Estimates for ideal, clean interfaces

Within ML-r2SCAN+rVV10, P63/mmc Pr(0001) on Pnma CaSnO3(100) (remark: this method failed a lab check: work of separation) is found to have an interface separation energy of 2.88 J/m². IrO<sub>2</sub> (100) (P4<sub>2</sub>/mnm) on top of TlBiTe<sub>2</sub> (0001) (R-3m) was studied in ML-r2SCAN+rVV10 (remark: this method failed a lab check: work of separation), where its interface separation energy equals 1.17 J/m². P63/mmc Hf(0001) on Cmcm Nb2B3(010) was studied in ML-r2SCAN+rVV10, where its interface separation energy equals 4.24 J/m². Ca<sub>4</sub>As<sub>2</sub>O (101) (I4/mmm) on top of Nd<sub>2</sub>O<sub>2</sub>Se (0001) (P-3m1) was studied in ML-r2SCAN+rVV10, where its interface separation energy equals 0.86 J/m².